Machine-learning estimates, not calculations

Task: estimate the ML-estimated r2SCAN+rVV10 result for a hexagonal Zn(0001)/cubic TbHg(100) stack.
Answer: work of separation 2.1 J/m²